Predictions of a model fitted to DFT for real and hypothetical materials (not simulated directly):

When a neutral Ag vacancy in SrScSiAgPt (space group Pnma) (Ag-rich) is calculated with ML-DFT-r2SCAN, the defect formation energy is 0.85 eV. When melt-quenched amorphous Bi0.55Si0.45O1.432N0.195 is calculated with ML-r²SCAN+rVV10 (remark: a learned potential made the glass), the formation energy is -1.97 eV atom⁻¹. We ran ML-r²SCAN+rVV10 on amorphous Si57Cu23H11O9 at 2.280 g/cm³ (remark: a learned potential made the glass) and found that its formation energy is -0.16 eV atom⁻¹. We ran ML-DFT-r2SCAN on Ag2SeO4 (space group P63/m) and found that its high-frequency dielectric constant is 3.78.